Values estimated by a neural network for real and hypothetical materials.

Na5Ir4Ag (space group P4/mmm) by ML-r²SCAN → interband part of Im ε(ω) at a photon energy of 1.25 eV 15.8
LaH₁₀C₁₃BrO₆ (space group P4/nmm, no. 129), at 300 K by ML-r²SCAN → specific-heat-weighted anharmonic phonon linewidth in percent of frequency 5.24
LuNb6Br18 (space group R-3) by ML-HSE06 → estimated direct band gap 0.99 eV
Ti-Ni compound Ti₅Ni₄ (space group C2/m, no. 12) by ML-r²SCAN → cohesive energy E_c including the spin-orbit interaction 4.94 eV per atom
BaAl₂Zn₉Cu₅Ag (space group R3m, no. 160) by ML-r²SCAN → ΔH_f (incl. SOC) -0.12 eV per atom
As₃P₃Pd₂Rh (space group Pbca, no. 61) by ML-r²SCAN → visible transmittance T_vis at a film thickness of 10 nm 18.2 %
Ba₇CrRu₂O₂ (barium chromium ruthenium oxide) (space group I4/mmm, no. 139) by ML-r2SCAN+rVV10 → v_l 3.19 km/s
LaLi₂SnSi (lanthanum lithium tin silicide) (space group P4/nmm, no. 129) by ML-r²SCAN → reflectivity for light of wavelength 650 nm 47.0 %